Neural-network predictions (not simulated directly).

[ML-r²SCAN] Ge7CCl32 (space group P21): ΔHf = -0.9 eV/atom